ML estimates for materials that may not exist.

compound  space group  functional  remark  predicted bandgap energy [eV]
monoclinic ZrHfCa$_3$O$_7$  P2$_1$  ML-hybrid DFT (HSE06)  -  5.86
monoclinic HoN  C2/m  ML-hybrid DFT (HSE06)  4f levels left out  1.02
monoclinic Zr$_4$Sb$_2$O$_{11}$  C2/c  ML-hybrid DFT (HSE06)  -  4.08
AgScTe2  R3m  ML-hybrid DFT (HSE06)  -  1.01
trigonal MgLa$_2$BaFr$_4$Se$_{11}$  P3  ML-hybrid DFT (HSE06)  -  1.96
hexagonal HgSnKCsTe$_4$  P6$_3$22  ML-HSE06+D3  -  1.50
hexagonal Sn$_2$Mn$_3$Li$_4$O$_9$  P6$_3$cm  ML-hybrid DFT (HSE06)  -  2.15
cubic Ac$_3$NaGeTe$_3$  I4$_1$32  ML-hybrid DFT (HSE06)  -  0.70